Estimates, from a fitted model

Sample: ErLi3Sb2 (P-3m1, no. 164). Known ML-estimated lattice thermal conductivity: 2.25 W/m·K.

props['Ba3SGe [Pnma, no. 62]']['ML-estimated lattice thermal conductivity'] = '0.427 W m⁻¹ K⁻¹'

The ML-estimated κ_L of Al6Ga2Be5 is 23.7 W m⁻¹ K⁻¹.